Machine-learning estimates, not calculations

1. YAlO$_3$(001)–RuAl(110) interface: surrogate r2SCAN+rVV10 (remark: this method failed a lab check: a work of adhesion's change between two substrates) ideal work of separation 1.7 J/m²
2. Ir(111) on NaCl(110) (rock salt structure): surrogate r2SCAN+rVV10 (remark: this method failed a lab check: a work of adhesion's change between two substrates) ideal work of separation 0.6 J/m²
3. Pmmn CuTe(001)/P4/mbm RbAlF$_4$(100) interface: surrogate r2SCAN+rVV10 (remark: this method failed a lab check: work of separation) ideal work of separation 0.2 J/m²
4. Fd$\bar{3}$m C(111)/F$\bar{4}$3m BAs(100) interface: surrogate r2SCAN+rVV10 ideal work of separation 4 J/m²
5. Im$\bar{3}$m Cr(100)/Pnma MoGe$_2$(101) interface: surrogate r2SCAN+rVV10 ideal work of separation 3.2 J/m²
6. Pmc2$_1$ AlGaN$_2$(010) [wurtzite (10-10)]/R$\bar{3}$m RbLuS$_2$(10$\bar{1}$1) interface: surrogate r2SCAN+rVV10 ideal work of separation 0.5 J/m²
7. Cmcm VB(010) on I-4m2 KGa3(112): surrogate r2SCAN+rVV10 (remark: this method failed a lab check: work of separation) ideal work of separation 2.8 J/m²
8. In(101) on MgF2(101) (rutile structure): surrogate r2SCAN+rVV10 (remark: this method failed a lab check: a work of adhesion's change between two substrates) ideal work of separation 0.3 J/m²
9. Cmcm YSi(001) on Cmcm Sr3Sn2O7(100): surrogate r2SCAN+rVV10 (remark: this method failed a lab check: work of separation) ideal work of separation 1.3 J/m²
10. I4/mmm NbPd$_3$(112)/Pnma SrTa$_2$O$_6$(100) interface: surrogate r2SCAN+rVV10 (remark: this method failed a lab check: work of separation) ideal work of separation 1.7 J/m²
11. P6$_3$/mmc La(0001)/P4/nmm Ta$_2$Se(001) interface: surrogate r2SCAN+rVV10 ideal work of separation 1.6 J/m²
12. Fm$\bar{3}$m Ag(111)/P2$_1$/c SrBiO$_3$(011) interface: surrogate r2SCAN+rVV10 (remark: this method failed a lab check: work of separation) ideal work of separation 0.8 J/m²
13. C2/c YNbO4(22-1) on R-3m RbLaO2(0001): surrogate r2SCAN+rVV10 ideal work of separation 0.4 J/m²
14. P6$_3$/mmc PdTe(10$\bar{1}$0)/P4/nmm CuMnAs(001) interface: surrogate r2SCAN+rVV10 ideal work of separation 1.8 J/m²
15. Fm$\bar{3}$m HfC(100)/P2$_1$/c NdPO$_4$(010) interface: surrogate r2SCAN+rVV10 (remark: this method failed a lab check: work of separation) ideal work of separation 0.8 J/m²
16. Fm$\bar{3}$m Al(110)/Fm$\bar{3}$m AgBr(110) interface: surrogate r2SCAN+rVV10 (remark: this method failed a lab check: work of separation) ideal work of separation 1.1 J/m²
17. I4$_1$/amd HfSiO$_4$(101)/F$\bar{4}$3m ZnS(110) interface: surrogate r2SCAN+rVV10 ideal work of separation 0.9 J/m²
18. Pmmn RuB$_2$(100)/Fm$\bar{3}$m Pd(110) interface: surrogate r2SCAN+rVV10 ideal work of separation 4.3 J/m²
19. Fm$\bar{3}$m Rh(110)/P$\bar{3}$m1 Mg$_3$Nb$_6$O$_{11}$(11$\bar{2}$0) interface: surrogate r2SCAN+rVV10 (remark: this method failed a lab check: work of separation) ideal work of separation 2.6 J/m²
20. Fm-3m PrH2(110) on P63mc PbI2(0001) [4H polytype]: surrogate r2SCAN+rVV10 (remark: this method failed a lab check: work of separation) ideal work of separation 0.5 J/m²
21. R$\bar{3}$ CaSnO$_3$(10$\bar{1}$4)/P6$_3$/mmc LaSeF(10$\bar{1}$2) interface: surrogate r2SCAN+rVV10 ideal work of separation 1.4 J/m²
22. P6$_3$/m Nb$_3$Se$_4$(10$\bar{1}$0)/Pm$\bar{3}$m LiTl(100) interface: surrogate r2SCAN+rVV10 ideal work of separation 1.3 J/m²
23. Pm$\bar{3}$m NdZn(100)/R$\bar{3}$c Al$_2$O$_3$(11$\bar{2}$3) interface: surrogate r2SCAN+rVV10 (remark: this method failed a lab check: work of separation) ideal work of separation 2.3 J/m²
24. P4/mmm FeNi(001) on Pm-3n Nb3Au(100): surrogate r2SCAN+rVV10 ideal work of separation 4.3 J/m²
25. Fm$\bar{3}$m Cu(110)/Pnma Pd$_3$B(010) interface: surrogate r2SCAN+rVV10 ideal work of separation 3.1 J/m²
26. P-3m1 CaI2(0001) on P-62m SrP(10-10): surrogate r2SCAN+rVV10 ideal work of separation 0.3 J/m²
27. Cmcm Y3Ge4(001) on Fd-3m LaNi2(100): surrogate r2SCAN+rVV10 ideal work of separation 2.2 J/m²
28. Pmmn RuB$_2$(001)/Pnma CaTiO$_3$(010) interface: surrogate r2SCAN+rVV10 (remark: this method failed a lab check: work of separation) ideal work of separation 1.9 J/m²
29. C2221 Y3TaO7(010) on Fm-3m Ar(100): surrogate r2SCAN+rVV10 ideal work of separation 0.2 J/m²
30. Pnma LaBO$_3$(101)/P4$_3$2$_1$2 ZnP$_2$(001) interface: surrogate r2SCAN+rVV10 ideal work of separation 1 J/m²
31. Fm$\bar{3}$m Pt(110)/Pnnm CrB$_4$(001) interface: surrogate r2SCAN+rVV10 ideal work of separation 4.4 J/m²
32. Fd$\bar{3}$m Bi$_2$Ir$_2$O$_7$(111)/P$\bar{3}$1m InSiTe$_3$(0001) interface: surrogate r2SCAN+rVV10 (remark: this method failed a lab check: work of separation) ideal work of separation 0.7 J/m²